Neural-network predictions for possibly hypothetical materials (not first-principles results):

MgLa2GeO6 in P2_1/c by ML-HSE06 -> static dielectric constant 22.7
Bi4FeGaO9 in P4_2/mmc by ML-r2SCAN+U and HSE06 -> static dielectric constant 36.5
K2CdSe2O6 in R-3m by ML-r2SCAN -> static dielectric constant 8.3
Al3PrO6 in R3 by ML-r2SCAN+U -> static dielectric constant 16.1
TcVSi4 in P6_422 by ML-r2SCAN -> static dielectric constant 52.7
MgCaF4 in Cc by ML-PBEsol+U -> static dielectric constant 8.8
Cu2S3O12 in C2/c by ML-r2SCAN and HSE06 -> static dielectric constant 10.3
Mg2PN3 in P4_2/mnm by ML-r2SCAN -> static dielectric constant 8.7
Cd5TeSe4 in I-4m2 by ML-r2SCANh -> static dielectric constant 9.7
Ga3Al8BO18 in Imm2 by ML-r2SCAN+U and HSE06 -> static dielectric constant 7.9
Sr2ZnIn2TeO9 in C2221 by ML-r2SCAN -> static dielectric constant 14.8
MgLi4Si2Se6 in C2 by ML-r2SCAN -> static dielectric constant 12.7